compound & space group & case & method & remark & result \\
\hline
TiMnAl & P-62m & neutral Mn vacancy, Mn-rich & ML-r2SCAN & - & formation energy E_f 1.62 eV \\
Tb20Sc9Ga3 & P63/mcm & - & ML-PBEsol & - & enthalpy of formation -0.09 eV/atom \\
amorphous silicon-arsenic-selenium (13 at.% Si, 38 at.% As and 49 at.% Se) & - & - & ML-r2SCAN+rVV10 & a learned potential made the glass & density 4.01 g/cm³ \\
hexagonal BN & P6_3/mmc & boron vacancy & ML-HSE06 & further charges may be stable & (+1/0) defect level above the top of the valence band 1.28 eV \\
Na(110) [Im-3m]/Ti3O(0001) [P-31c] stack & - & - & ML-r2SCAN+rVV10 & this method failed a lab check & work per unit area to separate the interface into two free surfaces 1.41 J m⁻² \\
β-Al1.25In0.5Ga0.25O3/β-Al0.75In0.5Ga0.75O3 grown on β-Ga2O3(−201) & - & - & an ML model of a dielectric-dependent hybrid+SOC & this method failed a lab check & conduction band offset of β-Al0.75In0.5Ga0.75O3 with respect to β-Al1.25In0.5Ga0.25O3 -0.43 eV \\
MgAl2Ga2CoSe8 & P4/mmm & Mg on Al's site & ML-r2SCAN with HSE06 band edges & further charges may be stable & (0/-1) defect level above the top of the valence band 0.35 eV \\
tetragonal GaCa5Rb9Br10F10 & I4 & - & ML-HSE06 & - & estimated electronic band gap 5.21 eV \\
Pd2VO & P4/mmm & (111) surface & ML-r2SCAN & - & surface energy per unit area 1.29 J m⁻² \\
β-(Al0.625Ga0.375)2O3/β-(Al0.75Ga0.25)2O3 grown on β-Al0.5Ga1.5O3(010) & - & - & an ML model of a dielectric-dependent hybrid+SOC & this method failed a lab check & conduction band offset of β-Al1.5Ga0.5O3 with respect to β-Al1.25Ga0.75O3 0.18 eV \\
orthorhombic ZrTb3S6 & Pnnm & - & ML-r2SCAN & - & elastic shear modulus 47.6 GPa \\
cubic Ag3Sb (111) & Pm-3m & - & ML-r2SCAN+rVV10 & - & work function Φ 4.59 eV \\
Ag2CdGeSe4 & I-42m & (101) surface & ML-r2SCAN & - & valence band maximum below the vacuum level 5.54 eV \\
tetragonal FeV5KO14 & I-42d & - & ML-r2SCAN+U & without LO-TO splitting & top zone-centre optical mode 1015 cm-1 \\
tetragonal AlAgBa4 & P4/mmm & - & ML-r2SCAN+rVV10 & - & enthalpy of formation -0.13 eV/atom \\
a-ZrO2 with a crystalline HfNb overlayer & - & - & ML-r2SCAN & a learned potential made the glass & unrelaxed Wad 4.11 J m⁻² \\
Cu(110)/1L antimonene junction & - & - & ML-r2SCAN+rVV10 & - & work per unit area to rigidly separate the interface 1.31 J m⁻² \\
tetragonal CaHgMg2S4 & I-42m & - & ML-r2SCAN & - & electronic part of the relative permittivity at the r²SCAN level 4.53 \\
hexagonal CaO & P6_3mc & oxygen self-interstitial, at the allowed chemical potentials that minimize its formation energy & ML-r2SCAN with HSE06 band edges & further charges may be stable & ΔHf (EF = E_VBM + Eg/2) 1.44 eV \\
Pd2B in contact with AlN(0001) & - & - & ML-r2SCAN with HSE06 band edges & this method failed a lab check & n-SBH 2.90 eV \\
orthorhombic Hf2Sr3Se7 & Cmmm & - & ML-r2SCAN+rVV10 & - & estimated electronic band gap 0.51 eV \\
monoclinic Ni3ScAs2 (001) & C2/m & - & ML-r2SCAN & - & surface energy per unit area 1.30 J m⁻² \\
tetragonal Rh2La4Br & I-42d & - & ML-r2SCAN & - & incompressibility 50.3 GPa \\
Na3SrCa2Bi3O9 & P21/c & - & ML-HSE06 & - & estimated electronic band gap 2.73 eV \\